Machine-learning estimates, not calculations

With estimated r²SCAN+rVV10, we obtain for Cmcm NbB(010) on I-42d MgGeP2(110) (remark: this method failed a lab check: work of separation) a separation work of 3.4 J m⁻². With estimated r²SCAN+rVV10, we obtain for Fm-3m Al(100) on P4/nmm HfSiS(001) a separation work of 0.45 J m⁻². Calculations on TiC(100) grown on InGaSb₂(001) [zincblende (100)] with estimated r²SCAN+rVV10 (remark: this method failed a lab check: work of separation) yield a separation work of 1.14 J m⁻². Calculations on Gd₂BiO₂(001) grown on Ti₅Se₄(100) with estimated r²SCAN+rVV10 yield a separation work of 1.47 J m⁻². Calculations on the interface between Sc(0001) and Al-ended Ta₂AlC(0001) (211 MAX type) with estimated r²SCAN+rVV10 (remark: this method has passed no lab check, and failed one on pairs that react) yield an ideal work of separation (W_sep) of 3.11 J m⁻². Calculations on Ag(111) grown on Mg(0001) with estimated r²SCAN+rVV10 yield a separation work of 1.79 J m⁻². Calculations on P-3m1 MgBr2(0001) on P212121 BeO2H2(001) with estimated r²SCAN+rVV10 yield a separation work of 0.18 J m⁻². With estimated r²SCAN+rVV10, we obtain for Ba₂Nb₅O₉(001) grown on cubic GeTe(110) (remark: this method failed a lab check: work of separation) a separation work of 1.08 J m⁻². Calculations on Pnma SrZnO2(100) on R-3m RbTmO2(0001) with estimated r²SCAN+rVV10 yield a separation work of 1.03 J m⁻². Calculations on Pa-3 PdAs2(100) on P4/nmm TaMoN(001) with estimated r²SCAN+rVV10 yield a separation work of 1.89 J m⁻². With estimated r²SCAN+rVV10, we obtain for Sc₅Si₃(0001) grown on BaF₂(111) (remark: this method failed a lab check: work of separation) a separation work of 1.29 J m⁻². Calculations on Ti₃AlC(100) grown on NaHF₂(011̄2) with estimated r²SCAN+rVV10 (remark: this method failed a lab check: work of separation) yield a separation work of 0.75 J m⁻².